Q: What does ML-DFT-r2SCAN give for Sr3ScRhO6 [No. 167]?
A: The predicted volume deformation potential of the minimum direct band gap is -1.82 eV.

Task: estimate the ML-DFT-r2SCAN result for TiCu2SiTeN3 [No. 12].
Answer: interband ε_2 at 2 eV 5.42

Task: estimate the ML-DFT-r2SCAN result for Li8CaY3Sn8 [Cmm2].
Answer: reflectivity for light of wavelength 633 nm 48.3 %

Task: estimate the ML-DFT-r2SCAN result for ThCaPN [R-3m].
Answer: in-plane electron effective mass m*_ab 0.65 m₀

Q: What does ML-r2SCAN+U give for BiGaCr2O8 [No. 119]?
A: The Weiss constant θ is 57 K.

Q: What does ML-r2SCAN+rVV10 give for ordered Cs1.5K0.5AgAs [No. 6]?
A: The mean atomic volume is 34.3 Å^3/atom.

Task: estimate the ML-r2SCAN shifted to the HSE06 gap result for CaZnSnS4 [No. 43].
Answer: photon energy at which the direct absorption coefficient reaches 10 μm⁻¹ 3.77 eV

Q: What does ML-DFT-r2SCAN give for CrCo2Ge [I-4m2]?
A: The energy of cohesion is 4.16 eV per atom.